Machine-learning estimates for known or invented materials.

| Formula | Method | Interface energy [J/m²] |
|---|---|---|
| Ni3Ge contact to AlP (110) | ML-DFT (r2SCAN) | 0.99 |